Rough figures, taken from calculations and perturbed at random

approximate HSE predicts that the Mg-Be pair (Mg_B–Be_B) in h-boron nitride (remark: Be_B–Mg_B(0) has rearranged away from the named sites) has a binding energy (positive means attraction) for neutral pair from neutral constituents of 2.11 eV.